Estimates, from a fitted model

# ML-estimated static dielectric constant; ML-estimated bulk modulus B [gigapascals]; ML-estimated Debye temperature θ_D [K]
ZnC2O2: 5.8, 61, 373
praseodymium yttrium oxide PrYO3: 23, 149, 442
P-6c2 SrZrSi3O9: 7.9, 115, 555
Ba3LaTa3V6O27: 19, 61, 330
cerium neodymium niobium oxide Ce2NdNbO7: 28, 126, 399
Cs3O13Si2Ta3: 29, 106, 378
calcium zinc oxide Ca0.8Zn0.2O: 13, 122, 562
ytterbium dysprosium oxide YbDyO3: 20, 156, 399
calcium neodymium bismuth oxide Ca4NdBi3O10: 22, 68, 316
lutetium tin oxide Lu4Sn3O12: 19, 191, 439
Ba0.1152Ce0.04MgSr1.8048Ho0.04Si2O7: 8, 103, 508
aluminum indium copper sulfide Al0.7In0.3CuS2: 8, 86, 330
P4mm PbZr0.24Ti0.76O3: 170, 76, 308
Cs3N: 11, 10.3, 86.5
KNdTa2O7: 41, 97, 381
YSiAsO6: 11, 172, 620
SmH5S2O8: 7.0, 33.4, 329
nickel magnesium oxide Ni0.08Mg0.92O: 10, 161, 915
KFeRh4O8: 12, 154, 380
Cm Zn4BiB3O10: 14, 104, 395
yttrium gallium nitride Y2GaN3: 19, 145, 473
Y2Ti2SiO9: 22, 163, 573
BeFeGeO4(OH): 10, 119, 579
HoYSe3: 17, 66, 237
titanium zinc iron oxide TiZnFe2O6: 22, 185, 544
zinc cadmium telluride Zn0.94Cd0.06Te: 10, 49.5, 220
Na0.25Ag0.75Br: 9, 28.7, 146
NaNdTa2O7: 40, 110, 398
LiMg0.8Zn0.2PO4: 7.3, 99, 660
CaLaO(BO3): 15, 109, 443
strontium zinc oxide Sr3Zn2O5: 12, 105, 405
Bi2FeO6: 23, 145, 357